Estimates, from a fitted model

Columns: ML-estimated heat conductivity [W/(m K)]; ML-estimated bulk modulus [GPa]; ML-estimated elastic modulus [GPa]
NaBiSe3 0.72, 26.5, 29
O3SbTm (R-3c) 2.55, 61, 80
Cs5HgBr7 0.375, 12.1, 14
PbCo2(PO4)2·H2O 2.09, 74, 100
N0.7C0.3 8.8, 12.0, 17
Ca2.95Fe0.05Al2Si3O12H0.28 6.0, 165, 250
cubic TiSnPd (#216) 8.2, 118, 140
HoFeSb 3.96, 85, 110
Zr0.63Ti0.37CoSb 12.2, 132, 200
HgGeSb2 2.40, 57, 55
Co2Pb2S2H2O11 1.47, 53, 66
CoGe5Lu 13.6, 102, 120
Sc0.99Yb1.01Si2O7 4.90, 157, 200
SiZn2 8.5, 77, 130
Cr0.95Fe0.05Si2 9.9, 171, 350
CrO2Tl 4.63, 116, 130
Sn0.98In0.02Se2 4.73, 32.3, 45
RbYb3TcCl9O31 1.59, 20.4, 29
tetragonal CaCr5O8 (#119) 5.0, 186, 220
Cd0.9Mn0.1O 4.23, 142, 120
CeOSbS2 0.91, 68, 75
orthorhombic Se3BiAs (#62) 0.60, 35.2, 40
trigonal Ta0.0101Ti0.9969S2 (#164) 5.7, 45.1, 68
Cs2NaFeO3 1.11, 43.2, 45
MgGeAs2 8.4, 63, 71
K5P0.56B2.44 11.7, 11.6, 13
Cs3Eu2Cl2F5 1.07, 25.8, 33
K2Fe2Se3O12 2.60, 40.1, 57
YGePd 13.3, 112, 140
Ba9Na2Sr3Cu2F30 1.45, 59, 71
Na2.99Ag0.01TbSi3H2O10 1.46, 62, 78
Cd0.03Zn0.97Te 7.5, 49.7, 60